Crystal & Symmetry & Functional & Result \\
\hline
tetragonal Mo5P3 & I4/mcm, #140 & ML-r2SCAN & mean linear thermal expansion at 300 K 7.4 ppm/K \\
tetragonal La3Y2Si2N3 & I4/mmm, #139 & ML-r2SCAN & mean linear thermal expansion at 300 K 9.4 ppm/K \\
rhombohedral PbBi3 & R-3m, #166 & ML-r2SCAN, quasi-harmonic to first order & mean linear thermal expansion at 300 K by r2SCAN 15.5 10⁻⁶/K \\
rhombohedral Ni2Pt2H & R-3m, #166 & ML-r2SCAN & mean linear thermal expansion at 300 K 10.8 ppm/K \\
Al4GeC4 & P-3 & ML-r2SCAN & mean linear thermal expansion at 300 K 5.2 ppm/K \\
rhombohedral ordered BaZn0.5Cd0.5Sn2Se3O3 & R3, #146 & ML-r2SCAN, quasi-harmonic to first order & mean linear thermal expansion at 300 K by r2SCAN 9.4 10⁻⁶/K \\
rhombohedral Ag2Al3AsTe4 & R-3m, #166 & ML-r2SCAN+rVV10, quasi-harmonic to first order & mean linear thermal expansion at 300 K by r2SCAN 9.9 10⁻⁶/K \\
orthorhombic ordered Y4Te1.5S1.5N2 & Fmmm, #69 & ML-r2SCAN, quasi-harmonic to first order & mean linear thermal expansion at 300 K by r2SCAN 8.7 10⁻⁶/K \\
triclinic K3Ga3Si2Te16As12 & P-1, #2 & ML-r2SCAN, quasi-harmonic to first order & mean linear thermal expansion at 300 K by r2SCAN 21.0 10⁻⁶/K \\
rhombohedral NaZn4P3 & R-3m, #166 & ML-r2SCAN+rVV10, quasi-harmonic to first order & mean linear thermal expansion at 300 K by r2SCAN 18.2 10⁻⁶/K \\
rhombohedral ZrSc3Co3Ni9P24 & R3m, #160 & ML-r2SCAN & mean linear thermal expansion at 300 K 8.3 ppm/K \\
trigonal Sr2Ti2V12O33 & P-3, #147 & ML-r2SCAN, quasi-harmonic to first order & mean linear thermal expansion at 300 K by r2SCAN 8.5 10⁻⁶/K \\
triclinic Ca3SiP4 & P-1, #2 & ML-r2SCAN+rVV10 & mean linear thermal expansion at 300 K 11.9 ppm/K \\
tetragonal MnSi8Os8W7 & P4/nmm, #129 & ML-r2SCAN, quasi-harmonic to first order & mean linear thermal expansion at 300 K by r2SCAN 5.7 10⁻⁶/K \\
cubic Lu2Sn2Se7 & Fd-3m, #227 & ML-r2SCAN & mean linear thermal expansion at 300 K 11.9 ppm/K \\
orthorhombic CaB2C14 & Fmm2, #42 & ML-r2SCAN, quasi-harmonic to first order & mean linear thermal expansion at 300 K by r2SCAN 3.1 10⁻⁶/K \\
trigonal Fe6Ge2B & P-3m1, #164 & ML-r2SCAN & mean linear thermal expansion at 300 K 13.8 ppm/K \\
orthorhombic Ta9Al3V10Ga6Mo8 & Fmm2, #42 & ML-r2SCAN, quasi-harmonic to first order & mean linear thermal expansion at 300 K by r2SCAN 7.0 10⁻⁶/K \\
TaMo9W3N18 & R-3 & ML-r2SCAN & mean linear thermal expansion at 300 K 4.5 ppm/K \\
tetragonal YCu2 & I4_1/amd, #141 & ML-r2SCAN & mean linear thermal expansion at 300 K 14.4 ppm/K \\
tetragonal Nb4FeSn8Mo3 & P4/mmm, #123 & ML-r2SCAN, quasi-harmonic to first order & mean linear thermal expansion at 300 K by r2SCAN 9.9 10⁻⁶/K \\
cubic LuZn11 & Pm-3m, #221 & ML-r2SCAN, quasi-harmonic to first order & mean linear thermal expansion at 300 K by r2SCAN 18.1 10⁻⁶/K \\
Ba2AgSb2 & C2/m & ML-r2SCAN+rVV10, quasi-harmonic to first order & mean linear thermal expansion at 300 K by r2SCAN 15.7 10⁻⁶/K \\
Lu2Ti21Ga14W7Au & P-42m & ML-r2SCAN, quasi-harmonic to first order & mean linear thermal expansion at 300 K by r2SCAN 8.2 10⁻⁶/K \\